About these data: all values are estimated by a machine-learned model of the named method and are neither calculated nor measured. Some random noise has been added.

Turning to a single O interstitial at the junction of Cd and Si(111) (remark: an idealized interface), the estimated r2SCAN dopant segregation energy (positive if the dopant prefers the semiconductor interior to every interface site) amounts to -0.56 eV.
For an interface between Sc (hcp) and Ge(111) containing Zn at a site normally held by Ge (remark: an idealized interface), the estimated r2SCAN segregation energy (negative when the best interface site is more stable than a site inside the semiconductor) is -1.33 eV.
Estimated r2SCAN | WGe2 (MoSi2 type) on Si(110) with C on the Si sublattice at the interface (remark: an idealized interface) | bulk-to-interface segregation energy | -0.5 eV
For the segregation energy (final minus initial energy as the dopant leaves the semiconductor interior for the best interface site) for an extra Cu atom between lattice sites sitting between the Ti3Cu4 film and the Ge(001) surface (remark: an idealized interface), the estimated r2SCAN value is -1.8 eV.
Estimated r2SCAN | the Yb (fcc)/Si(111) interface with B at an interstitial site (remark: an idealized interface) | interfacial dopant segregation energy | -3.6 eV
In this work, the segregation energy per atom (most stable interface position minus a position inside the semiconductor) for the Sn-on-Ge substitution at the interface that Ge(111) forms with Hf5Ge3 (remark: an idealized interface) at the estimated r2SCAN level is -0.1 eV.
In the estimated r2SCAN description of a single Al atom replacing Si at the VIr (relaxed from COD 2310206)/Si(001) interface (remark: an idealized interface), the segregation energy (dopant energy at the best interface site minus that inside the semiconductor) is about -0.97 eV.
The energy of segregation (dopant at the optimal interface site minus dopant in the semiconductor) obtained with estimated r2SCAN for a single Li interstitial in the interfacial region of TiB (relaxed from COD 9008946)/Si(001) (remark: an idealized interface) is -0.1 eV.
For reference, the estimated r2SCAN segregation energy (negative when the best interface site is more stable than a site inside the semiconductor) for S on the Si sublattice at the interface that SiGe(001) forms with HfSi (FeB type) (remark: an idealized interface) is about -2.71 eV.
Our estimated r2SCAN estimate of the minimum segregation energy (interface minus semiconductor interior, at the most favourable site) for the Sn-on-Si substitution at an interface site in the Ti3Ir/Si(110) stack (remark: an idealized interface) is -0.18 eV.
The value we adopt for the estimated r2SCAN interfacial dopant segregation energy of an interface between BaSi6 and Si(001) containing the Mn_i defect (remark: an idealized interface) is about -0.2 eV.
Modelling one Li atom in an interstitial position at the boundary between Si(111) and a film of Sc2Pt (relaxed from COD 2106085) (remark: an idealized interface) with estimated r2SCAN, one finds that the interfacial dopant segregation energy is -0.21 eV.
If estimated r2SCAN is used for the PdSn (relaxed from COD 9008938)/Si(111) interface with a single Cu interstitial (remark: an idealized interface), the resulting bulk-to-interface transfer energy (dopant energy at the best interface site minus that in the semiconductor) is -1.8 eV.
With the estimated r2SCAN functional, the dopant segregation energy for Ga on a host lattice site where Au3Zn meets Si(111) (remark: an idealized interface) works out to -0.72 eV.
The table lists the estimated r2SCAN interfacial dopant segregation energy for an extra Ag atom between lattice sites at the buried interface of Nb3Sn-covered Si(001) (remark: an idealized interface) as -2.36 eV.
For the Mo interstitial at the junction of Ca5Ge3 and Si(001) (remark: an idealized interface), we find the estimated r2SCAN solute segregation energy (energy with the dopant at its preferred interface site less that with it in the semiconductor) to be about -1.5 eV.
